Surrogate-model predictions

estimated r2SCAN+rVV10 run on NbPd3(101)/Tc(0001) stack finished: work of separation W_sep = 4.98 J/m^2